# Predictions of a model fitted to DFT for materials that may not exist

| Crystal | Space group | Case | Theory | Remark | ε(0/1-) − E_v [eV] |
|---|---|---|---|---|---|
| Sr₂ZnO₃ | Pnma | lithium atom occupying a zinc lattice site | ML-r2SCAN with HSE06 band edges | further charges may be stable | 0.93 |
| Na₅GeP₃ | P2₁/c | manganese atom occupying a sodium lattice site | ML-r2SCAN with HSE06 band edges | further charges may be stable | 1.60 |
| CaMg3(CO3)4 | R32 | Sc on Mg's site | ML-r2SCAN with HSE06 band edges | further charges may be stable | 5.92 |
| CuAlP2Se6 | R3 | As on Se's site | ML-r2SCAN+rVV10 with HSE06 band edges | further charges may be stable | 1.07 |
| dibarium stannate (Ba₂SnO₄) | I4/mmm | nitrogen atom occupying an oxygen lattice site | ML-HSE | further charges may be stable | 2.18 |
| AuAl7N8 | Cm | N on Au's site | ML-r2SCAN with HSE06 band edges | further charges may be stable | 1.68 |
| Li2O2 | P63/mmc | At on O's site | ML-HSE | further charges may be stable | 2.54 |
| BaTaF₇ | Pa3̄ | tungsten atom occupying a tantalum lattice site | ML-r2SCAN with HSE06 band edges | further charges may be stable | 6.25 |
| boron nitride (BN) | P6₃mc | nitrogen self-interstitial | ML-r²SCAN | further charges may be stable | 3.09 |
| La₂ScGaO₆ | P2₁/c | scandium-on-lanthanum antisite | ML-HSE | further charges may be stable | 5.34 |
| MgAlF₅ | C222₁ | tin atom occupying an aluminum lattice site | ML-HSE | further charges may be stable | 6.74 |
| Cu₂CdGeTe₂S₂ | C2 | nitrogen atom occupying a tellurium lattice site | ML-r2SCAN with HSE06 band edges | further charges may be stable | 0.02 |
| germanium(IV) oxide (GeO₂) | P2₁/c | oxygen vacancy defect | ML-DD-RSH-CAM | further charges may be stable | 5.22 |
| Ba₅Sb₄ | Cmce | oxygen atom occupying an antimony lattice site | ML-HSE | further charges may be stable | 0.40 |
| HgZn₂S₃ | Cc | titanium atom occupying a zinc lattice site | ML-r2SCAN with HSE06 band edges | further charges may be stable | 2.39 |
| silver indium disulfide (AgInS₂) | P4̄m2 | silver vacancy defect | ML-r2SCAN with HSE06 band edges | further charges may be stable | 0.07 |
| BiRhSe | P2₁3 | phosphorus atom occupying a selenium lattice site | ML-HSE | further charges may be stable | 0.01 |
| ruthenium monosilicide (RuSi) | P2₁3 | aluminum atom occupying a silicon lattice site | ML-r2SCAN with HSE06 band edges | further charges may be stable | 0.00 |
| Th(SeO₃)(SeO₄) | P2₁/c | lithium atom occupying a selenium lattice site | ML-r2SCAN with HSE06 band edges | further charges may be stable | 2.35 |
| SrAcScO4 | Pca21 | Cl on O's site | ML-r2SCAN with HSE06 band edges | further charges may be stable | 5.08 |
| In₅P₃S₃ | Cm | manganese atom occupying a phosphorus lattice site | ML-r2SCAN with HSE06 band edges | further charges may be stable | 0.76 |
| SnAsTe | Pnna | iodine atom occupying a tellurium lattice site | ML-r2SCAN+rVV10 with HSE06 band edges | further charges may be stable | 1.18 |
| Sr2BiScO6 | P21/c | Zn on Sc's site | ML-r2SCAN with HSE06 band edges | further charges may be stable | 1.10 |
| CaY₂HfSe₆ | C2/c | yttrium vacancy defect | ML-r2SCAN+rVV10 with HSE06 band edges | further charges may be stable | 0.48 |